Surrogate-model predictions for real and hypothetical materials (not simulated directly)

[ML-r2SCAN with HSE06 band edges] Ba2SrO3 [Immm], Cl_O defect, at the allowed chemical potentials that minimize its formation energy (remark: further charges may be stable): formation energy with the Fermi level at midgap = -0.09 eV
[ML-r2SCAN+rVV10 with HSE06 band edges] ScIrSe3 [Pnma], Ho_Ir defect, at the allowed chemical potentials that minimize its formation energy (remark: further charges may be stable): formation energy with the Fermi level at midgap = 1.22 eV
[ML-r2SCAN+rVV10 with HSE06 band edges] Sr2Ge2Se5 [P21/c], S_Se defect, at the allowed chemical potentials that minimize its formation energy (remark: further charges may be stable): formation energy with the Fermi level at midgap = -0.01 eV
[ML-r2SCAN+rVV10 with HSE06 band edges] Mg2CdZnSe4 [I-42m], Li on Mg's site, in the growth that favours it most (remark: further charges may be stable): formation energy with the Fermi level at midgap = 0.28 eV